{"formula": "BGaN2", "sg": "Pmna", "case": "Be on B's site", "xc": "ML-r2SCAN with HSE06 band edges", "remark": "further charges may be stable", "(+/0) CTL above the VBM [eV]": 0.30}
{"formula": "Ga2Si2O7", "sg": "P21/c", "case": "tungsten on the gallium site", "xc": "ML-HSE", "remark": "further charges may be stable", "(+/0) CTL above the VBM [eV]": 4.14}
{"formula": "CsAgO", "sg": "I4/mmm", "case": "erbium on the silver site", "xc": "ML-r2SCAN+rVV10 with HSE06 band edges", "remark": "further charges may be stable; 4f levels left out", "(+/0) CTL above the VBM [eV]": 2.30}
{"formula": "SrHfTiGe3O11", "sg": "C2/c", "case": "oxygen vacancy", "xc": "ML-r2SCAN with HSE06 band edges", "remark": "further charges may be stable", "(+/0) CTL above the VBM [eV]": 3.32}